Estimates from a network trained on simulations for possibly hypothetical materials (not calculations):

When Ni(111) on Ta-ended TaB2(0001) (aluminium diboride structure) is calculated with ML-r²SCAN+rVV10 (remark: this method failed a lab check), the work of separation is 5.60 J/m².